Estimates, from a fitted model

For each compound: ML-estimated elastic constant C44 [GPa]; ML-estimated thermal conductivity [W/(m K)]
Ca0.96Mn1.98Si is 51 5.1
Te0.75O0.25 is 18.4 1.6
Mo3Sb5.4Te1.6 is 76 4.0
B2CLuPd2 is 49.0 15
S6ScSr2Ta is 36.3 1.2
CrSi1.6Ni0.4 is 126 7.8
hexagonal Ag2V5 (P6_3/mmc) is 53 7.8
CoMnH6 is 30.8 4.5